| formula | method | remark | static relative permittivity ε_r |
|---|---|---|---|
| amorphous Hf67Al27Zr6 oxide | ML-r2SCAN | a learned potential made the glass | 16.9 |
| non-crystalline Te0.51Si0.49O2 | ML-r2SCAN | a learned potential made the glass | 10.5 |